# A fitted model's guesses (not first-principles results)

formula  method  remark  φ_Bn [eV]
film of rhombohedral arsenic(0001) on grossite calcium dialuminate (110)  ML-r2SCAN+rVV10 with HSE06 band edges  this method failed a lab check  2.72
film of body-centered tetragonal indium(001) on hexagonal boron nitride (0001)  ML-r2SCAN+rVV10 with HSE06 band edges  this method failed a lab check  2.50
film of hexagonal Nb5N6(0001) on orthorhombic strontium carbonate (001), fit 2  ML-r2SCAN+rVV10 with HSE06 band edges  this method failed a lab check  0.99
film of CrB-type tantalum monoboride (001) on orthorhombic magnesium silicon nitride (100)  ML-r2SCAN+rVV10 with HSE06 band edges  this method failed a lab check  2.66